ML-r2SCAN+rVV10 gives ordered MgTe0.75Se0.25 (#115) a valence-band hole effective mass within the ab plane of 0.9 m₀.
ML-r2SCAN+U gives NiTl2F4 (#139) a valence-band hole effective mass within the ab plane of 1.8 m₀.
ML-r2SCAN meta-GGA predicts that hydrogen peroxide (#136) has a valence-band hole effective mass within the ab plane of 6 m₀.
ML-r2SCAN meta-GGA predicts that RbYO2 (R-3m) has a valence-band hole effective mass within the ab plane of 2.0 m₀.
ML-r2SCAN meta-GGA gives Ba4PbZr2PoO12 (R3) a valence-band hole effective mass within the ab plane of 1.3 m₀.
ML-r2SCAN+U predicts that Mn2Sr2CsF11 (#139) has a valence-band hole effective mass within the ab plane of 12 m₀.
ML-r2SCAN+U+rVV10 predicts that FeAgI4 (#82) has a valence-band hole effective mass within the ab plane of 2.1 m₀.
ML-r2SCAN+rVV10 predicts that Cs2K5Cd3Cl13 (R-3c) has a valence-band hole effective mass within the ab plane of 7 m₀.